Machine-learning estimates for real and hypothetical materials (not first-principles results).

At the ML-r²SCAN level, Sr₂Rb₃SbO₆ (C2/m, #12) shows a static ε_r of 11.0.

According to ML-HSE06, Rb9Y2Fe2Mo3F30 (P21/c) has a predicted band gap of 2.21 eV.

According to an ML model of a learned potential, amorphous aluminum silicon yttrium oxide (Si/(Al+Si+Y) = 0.34, Y/(Al+Si+Y) = 0.1) has a density (d) of 2.90 g/cc.

At the ML-r²SCAN level, amorphous Al52Si48 oxynitride with 9% N (remark: a learned potential made the glass) shows a static dielectric constant of 6.43.

At the ML model of a learned potential level, amorphous La77Ga23 oxynitride with 24% N shows a density (d) of 5.65 g/cc.

According to ML-HSE06, Zr6Nb6PdRh2 (C2/m) has a predicted band gap of 0.00 eV.

According to ML-r2SCAN+rVV10, Cr(110) on a Zr-terminated ZrB₂(0001) (aluminium diboride type) substrate (remark: this method failed a lab check) has a work of separation (WoS) of 4.30 J m⁻².

According to ML-r2SCAN+rVV10, Si₄PoTeN₄ (Pnma, #62) has a predicted band gap of 1.43 eV.

According to ML-HSE06, a magnesium dopant on an aluminum site in orthorhombic AlLi₃F₆ (remark: further charges may be stable) has a charge-state transition level (0/-) referenced to the VBM of 1.87 eV.

According to ML-r²SCAN, Mo₁₁NiS₁₆ (R32, #155) has a ΔH_f of -0.78 eV atom⁻¹.

According to ML-r2SCAN+rVV10, amorphous SiAlBON (25.2 at.% Si, 9.6 at.% Al, 2.2 at.% B, 52.2 at.% O and 10.7 at.% N) (remark: a learned potential made the glass) has a ΔE_f of -2.61 eV atom⁻¹.

According to ML-r²SCAN, an isolated Ti solute atom in Zr (P6₃/mmc, #194) has a solution enthalpy referenced to the pure solute element of 0.26 eV.

According to ML-r²SCAN, the (100) facet of Ga₂Y₃ (P2₁/c, #14) has a work function of 3.26 eV.

According to ML-r2SCAN+rVV10, the (11-20) surface of KNaTeBr6 (P312) has an ionization potential (IP) of 6.63 eV.

At the ML-r2SCAN+rVV10 level, CuPd(110) on a Na₂O(110) (antifluorite type) substrate (remark: this method failed a lab check) shows a work of separation (WoS) of 1.23 J m⁻².